La3MgScS7 (space group P63) was studied in ML-DFT (r2SCAN), where its vibrational free energy at 100 K equals 32.4 meV per atom.
NaC2O4 (space group I-42d) was studied in ML-DFT (r2SCAN), where its vibrational free energy at 100 K equals 110.2 meV per atom.